Surrogate-model predictions

ML-predicted r2SCAN+rVV10 gives Y2BiO2(001) covered by Ta3AlC2(0001) a work of separation of 2.94 J/m².